Compound & Functional & Valence-band offset (CaO2H2 minus ScAl3N4) [eV] \\
\hline
trigonal CaO2H2(0001)/monoclinic ScAl3N4(010) [wurtzite (11-20)] junction & ML-r²SCAN+rVV10 with HSE06 band edges & -2.14 \\